# ML estimates (not calculations)

Mg₂SiTe₂S₂ (P6̄2m) | ML-r²SCAN | r2SCAN band gap without spin-orbit coupling 1.4 eV
HfTiZnIn (P4mm) | ML-r²SCAN | plasma frequency along the direction where it is highest 4.3 eV
Ca2SeBr2 (P-3m1) | ML-r2SCAN with spin–orbit coupling | band gap E_g including spin-orbit coupling (r2SCAN) 3.6 eV
Na3Sc(TmO3)2 (P21/c) | ML-r²SCAN | electron polaron mass 1.0 m_e
CsBr (Pm3̄m) | ML-r²SCAN | phonon free energy F_ph(1000 K) -620 meV atom⁻¹
Mg2Si2AsP3 (C2) | ML-r2SCAN+rVV10 and r2SCAN | conduction-band polaron binding energy 15 meV
AuScSn2S5 (Cmc21) | ML-r²SCAN | energy offset between the first and second valence bands 0.20 eV
La₂Y₁₄B₃₂C₇N (Immm) | ML-r²SCAN | cell volume per atom 12 Å3/atom